crystal, space group, case, theory, ΔEf [eV]
ScTe3, Cmcm, "neutral Te vacancy defect, tellurium chemical potential at its upper limit", ML-r²SCAN+rVV10, 0.5
TaNi2Rb3O6, P4122, "neutral O vacancy defect, oxygen chemical potential at its upper limit", ML-r²SCAN+U, 4.9
Ga4Mo3, P4/mmm, "neutral Mo vacancy defect, molybdenum chemical potential at its upper limit", ML-r²SCAN, 0.5
Li3Sn15GeTe19, C2/m, "neutral Te vacancy, Te-rich", ML-r²SCAN+rVV10, 1.2
Pb3Tm5Ge, P63/mcm, "neutral Ge vacancy defect, germanium chemical potential at its upper limit", ML-r²SCAN, 1.5
Cu3TaS4, P-43m, "neutral S vacancy, S-rich", ML-HSE, 4.1
SrP2F12, P-1, "neutral P vacancy defect, phosphorus chemical potential at its upper limit", ML-r²SCAN+rVV10, 15.6
PbCa3S4, R-3m, "neutral S vacancy defect, sulfur chemical potential at its upper limit", ML-r²SCAN+rVV10, 4.2